Surrogate-model predictions

{"compound": "cubic ZnSe(110) covered by rhombohedral KTbS2(10-14)", "method": "surrogate r2SCAN+rVV10", "work of separation per unit area [J/m²]": 0.49}